Machine-learning estimates, not calculations

| Crystal | Space group | System | Method | Remark | Result |
|---|---|---|---|---|---|
| HfSiO4 | I41/amd | Ag on Si's site next to Be on Hf's site | estimated HSE06 | shallow levels aren't counted | (0/+) thermodynamic transition level above the valence band edge 0.61 eV |
| α-alumina | - | complex of O-site Cl and the Cu interstitial | ML-estimated HSE06 | shallow levels aren't counted | (2+/3+) thermodynamic transition level above the valence band edge 2.29 eV |
| 2H-tungsten disulfide | P63/mmc | complex of W-site Zn and the vanadium interstitial | surrogate HSE06 | shallow levels aren't counted | (−/0) thermodynamic transition level above the valence band edge 0.46 eV |
| alpha-quartz SiO2 | P3221 | S on O's site next to interstitial F | ML-predicted HSE06 | shallow levels aren't counted | (−/0) thermodynamic transition level above the valence band edge 3.44 eV |
| monoclinic zirconia | P21/c | complex of Zr-site Fe and Zr-site Ga | ML-estimated HSE06 | shallow levels aren't counted | (2−/−) thermodynamic transition level above the valence band edge 1.54 eV |
| HfO2 | Pca21 | In on Hf's site next to interstitial Hf | ML-predicted HSE06 | shallow levels aren't counted | (−/0) thermodynamic transition level above the valence band edge 4.83 eV |
| 4H-SiC | P63mc | F on C's site next to O on C's site | estimated HSE06 | shallow levels aren't counted | (+/2+) thermodynamic transition level above the valence band edge 1.56 eV |
| carbon (C) | Fd-3m | complex of a substitutional P atom and the Cl interstitial | surrogate HSE06 | shallow levels aren't counted | (0/+) thermodynamic transition level above the valence band edge 2.95 eV |